- B2CdGeSb4 (space group #17): ML-r²SCAN+rVV10 compression modulus 68 GPa
- S8TaW (space group #1): ML-r²SCAN+D4 compression modulus 24.7 GPa
- Ag2At3Cl13Na6 (space group #143): ML-r²SCAN+rVV10 compression modulus 18.3 GPa
- As2NiTi6 (space group #189): ML-r2SCAN compression modulus 149 GPa
- Sc2NbN2 (space group P-3m1): ML-r²SCAN+D4 compression modulus 174 GPa
- As2HfSb2Sc3 (space group #156): ML-r2SCAN compression modulus 89 GPa
- CuGa7In4Rh8 (space group #166): ML-r2SCAN compression modulus 154 GPa
- aluminum tantalate (AlTaO4) (space group #14): ML-r2SCAN compression modulus 239 GPa
- F6Mg2Sb (space group #2): ML-r²SCAN+rVV10 compression modulus 47.7 GPa
- Au3Ca2Zn (space group #8): ML-r2SCAN compression modulus 69 GPa
- Nb2O7Zr (space group #5): ML-r2SCAN compression modulus 157 GPa
- AuF4Mn (space group #140): ML-r2SCAN compression modulus 85 GPa